Estimates for ideal, clean interfaces

Within ML-predicted r2SCAN+rVV10, monoclinic Te2O5(10-1) on an orthorhombic PtF4(100) substrate is found to have a work of separation of 1.42 J/m².

CoAl(110) on Ni2Si(210) (Co2Si structure) was studied in ML-predicted r2SCAN+rVV10 (remark: this method has passed no lab check, and failed one on pairs that react), where its work of separation equals 3.87 J/m².

tetragonal CuAl2(211) on a rhombohedral Bi(01-12) substrate was studied in ML-predicted r2SCAN+rVV10, where its work of separation equals 1.13 J/m².

Within ML-predicted r2SCAN+rVV10, hexagonal Nb4AlC3(0001) on a cubic InP(111)A substrate (remark: this method failed a lab check: work of separation) is found to have a work of separation of 3.06 J/m².